These calculated values have been blurred a little, so none is exact.

In this work, the ΦBn for BAs(001) covered by ZrRuSi (remark: this method failed its lab check) at the approximate r2SCAN with HSE06 band edges level is 0.60 eV.
Note that the approximate r2SCAN with hybrid band edges conduction band discontinuity (barrier for electrons) for amorphous B0.5Sc0.5O0.91N0.39 on GaN (remark: a learned potential made the glass; this method failed a lab check: barrier for electrons) is 2.16 eV.
For the ΦBn of H-terminated diamond(110) covered by SrGe (remark: this method failed its lab check), approximate r2SCAN with HSE06 band edges yields about 3.26 eV.
The ΦBn for Tm on CdSe(0001) (remark: this method failed a lab check: a barrier's change between two contacts on one III–V crystal; this method failed a lab check: a barrier's change between two nitrides or other such compounds on Si or Ge; 4f levels left out), according to approximate r2SCAN with HSE06 band edges, is -0.2 eV.
For hexagonal WC(10-10) deposited on orthorhombic Sb2Se3(100) (remark: this method failed a lab check: a barrier's change between two metals on one substrate), the approximate r2SCAN+rVV10 with HSE06 band edges ΦBn is about 0.9 eV.
Density functional theory with approximate r2SCAN with HSE06 band edges puts the ΦBn for Ge(001) covered by Y3Au2 (remark: this method failed its lab check) at about 0.26 eV.
